Estimated by a model fitted to DFT

Crystal; Method; Remark; Work of separation [J/m²]
Fm-3m Cu(100) on Pnma TlAgTe(100); ML-r2SCAN+rVV10; this method failed a lab check: work of separation; 1.3
AgMg (110) on top of Al-ended 211 MAX-type V2AlC (0001); ML-r2SCAN+rVV10; this method has passed no lab check, and failed one on pairs that react; 2.4
P63/mmc Ru(0001) on Pm-3m Fe4N(111); ML-r2SCAN+rVV10; -; 5.6
Im-3m Cs(111) on P-3c1 Mg4Nb2O9(0001); ML-r2SCAN+rVV10; this method failed a lab check: work of separation; 0.7
Na (100) on a LaSn3 (100) substrate; ML-r2SCAN+rVV10; -; 1
PdGa (100) on a Li2CeP2 (0001) substrate; ML-r2SCAN+rVV10; this method failed a lab check: work of separation; 1.2
WSi2 (001) on a ZnO (10-10) substrate; ML-r2SCAN+rVV10; this method failed a lab check: work of separation; 2.4
KErTe2 (10-11) on a SrMg2As2 (10-11) substrate; ML-r2SCAN+rVV10; -; 0.5
LiTl (110) on a SrIn2O4 (001) substrate; ML-r2SCAN+rVV10; this method failed a lab check: work of separation; 1.3
I4/mmm NbGa3(001) on P63/mmc Ti(0001); ML-r2SCAN+rVV10; -; 4
AgGaS2 (101) on a ZnGa2O4 (100) substrate; ML-r2SCAN+rVV10; -; 1.3
P-6m2 ZrTe(10-11) on Pnma Ni2Si(001); ML-r2SCAN+rVV10; -; 3.1